Within ML-r²SCAN+U, Rb4Na2V3P6O24 (space group P2) is found to have a hole mass of 16 m_e.
Cmc2_1 K2S3(100) on Ibam SiSe2(010) was studied in ML-r²SCAN+rVV10 with HSE06 band edges, where its valence offset (film less substrate) equals 0.9 eV.
Within ML-r²SCAN, an isolated O solute atom in Hf (space group P6_3/mmc, no. 194) is found to have a heat of solution from its element of -2.9 eV.
Within ML-r²SCAN with HSE06 band edges, an O-site vacancy in Cu1 O2 Tl1 (space group C2/m, no. 12) (remark: further charges may be stable) is found to have a transition level above valence band (0/-1) of 1.0 eV.
Within ML-r²SCAN, B1 Ge3 V5 (space group P6_3/mcm, no. 193) is found to have a shear modulus of 128 GPa.
In replacing Zn in Cd1 S2 Zn1 (space group P-4m2, no. 115) was studied in ML-HSE06 (remark: further charges may be stable), where its transition level above valence band (+1/0) equals 2.5 eV.
Cs1 N16 Si8 Ta3 W1 (space group P-6m2, no. 187) was studied in ML-r²SCAN, where its static dielectric constant equals 10.
A (10-1)-oriented surface of Pd1 Sn1 Sr4 (space group C2/c, no. 15) was studied in ML-r²SCAN, where its work function equals 2.5 eV.
the interface of AlP0.8125Sb0.1875 with GaAs, pseudomorphic on GaP(110) was studied in ML-HSE06+SOC (remark: this method failed a lab check), where its electron barrier from the first layer into the second equals 0.6 eV.
Within ML-HSE06, Bi1 Ca2 I1 (space group C2/c, no. 15) is found to have an estimated band gap of 1.6 eV.
Within ML-r²SCAN, Mn2 Y1 Zr2 (space group I4/mmm, no. 139) is found to have a bulk modulus of 69 GPa.
Within ML-r²SCAN, TbAgSn (space group P-62m) (remark: 4f levels left out) is found to have an estimated band gap of 0.0 eV.